Surrogate-model predictions

Within ML-r2SCAN+rVV10, the CoAl (110)/MoB (112) interface (remark: this method has passed no lab check, and failed one on pairs that react) is found to have a work of interfacial separation per unit area of 3.98 J/m^2.

Within ML-r2SCAN+rVV10, an AlB2-type YSi$_2$ (10-11)/Ir (110) stack is found to have an interface separation energy of 4.69 J/m^2.

Within ML-r2SCAN+rVV10, the Pd (001)/BaO (001) interface (remark: this method failed a lab check: a work of adhesion's change between two substrates) is found to have a work of interfacial separation per unit area of 1.23 J/m^2.

Fm-3m ZrO2(111) on P63mc ZnO(0001)A was studied in ML-r2SCAN+rVV10, where its interface separation energy equals 1.98 J/m^2.